Surrogate-model predictions

| Crystal | Theory | Work of separation [J/m²] |
|---|---|---|
| P6/mmm YSi2(10-11) on Cmcm ZrSi2(001) | ML-predicted r2SCAN+rVV10 | 1.87 |